Rough figures, taken from calculations and perturbed at random.

In the approximate r2SCAN+rVV10 with HSE06 band edges description of SnS on WSi2N4 (remark: this method failed a lab check: barrier for holes), the valence band step from SnS to WSi₂N₄ is about -0.73 eV.
The approximate r2SCAN+rVV10 with HSE06 band edges result for the valence band step from ZrNBr to BiClTe of a zirconium nitride bromide/BiClTe heterobilayer (remark: this method failed a lab check: barrier for holes) is 1.19 eV.
Going by approximate r2SCAN+rVV10 with HSE06 band edges, the valence band step from ScOBr to WSi₂N₄ for a scandium oxybromide/WSi₂N₄ heterobilayer (remark: this method failed a lab check: barrier for holes) should be 2.5 eV.
Approximate r2SCAN+rVV10 with HSE06 band edges predicts the valence band step from Mo₀.₇₅W₀.₂₅Se₂ to MoSTe for a MoₓW₁₋ₓSe₂ (x = 0.75)/MoSTe heterobilayer (remark: this method failed a lab check: barrier for holes) to be 0.60 eV.
The approximate r2SCAN+rVV10 with HSE06 band edges number for the valence band step from WSi₂N₄ to MoSi₂N₄ of a WSi₂N₄/MoSi₂N₄ heterobilayer (remark: this method failed a lab check: barrier for holes) is about -0.8 eV.
The approximate r2SCAN+rVV10 with HSE06 band edges number for the valence band step from PtSSe to PtSe₂ of a PtSSe/platinum diselenide heterobilayer (remark: this method failed a lab check: barrier for holes) is 0.80 eV.
With the approximate r2SCAN+rVV10 with HSE06 band edges functional, the valence band step from CdPSe₃ to WTe₂ for a CdPSe₃/tungsten ditelluride heterobilayer (remark: this method failed a lab check: barrier for holes) works out to 1.57 eV.
If you need the valence band step from Mo₀.₇₅W₀.₂₅Se₂ to MoSTe for Mo0.75W0.25Se2 on MoSTe (remark: this method failed a lab check: barrier for holes), approximate r2SCAN+rVV10 with HSE06 band edges gives 0.22 eV.
Evaluating the valence band step from PtTeS to PtTe₂ for a PtTeS/platinum ditelluride heterobilayer (remark: unreliable, as it has next to no gap; this method failed a lab check: barrier for holes) with approximate r2SCAN+rVV10 with HSE06 band edges gives about 1.25 eV.
For MoTeS on WSe2 (remark: this method failed a lab check: barrier for holes), we find the approximate r2SCAN+rVV10 with HSE06 band edges valence band step from MoTeS to WSe₂ to be 1.23 eV.
System: a cadmium iodide/gallium selenide heterobilayer (remark: this method failed a lab check: barrier for holes); functional: approximate r2SCAN+rVV10 with HSE06 band edges; valence band step from CdI₂ to GaSe: about 0.79 eV.
[approximate r2SCAN+rVV10 with HSE06 band edges] The valence band step from CF to CdI₂ for a carbon monofluoride/cadmium iodide heterobilayer (remark: this method failed a lab check: barrier for holes) is 2.08 eV.
If approximate r2SCAN+rVV10 with HSE06 band edges is used for a GeBi₂Te₄/MoSeTe heterobilayer (remark: this method failed a lab check: barrier for holes), the resulting valence band step from GeBi₂Te₄ to MoSeTe is 0.28 eV.
Result for BiI3 on In2Se3-tet (remark: this method failed a lab check: barrier for holes), approximate r2SCAN+rVV10 with HSE06 band edges level, valence band step from BiI₃ to In₂Se₃-tet: 1.14 eV.
